Estimated by a model fitted to DFT

With ML-r2SCAN+rVV10, we obtain for α-CaF2(111) grown on tetragonal CuInS2(101) a work of interfacial separation of 0.43 J m⁻².
With ML-r2SCAN+rVV10, we obtain for 413 MAX phase AlTi4N3(0001) grown on cubic Li2Se(110) (remark: this method failed a lab check: work of separation) a work of interfacial separation of 1.55 J m⁻².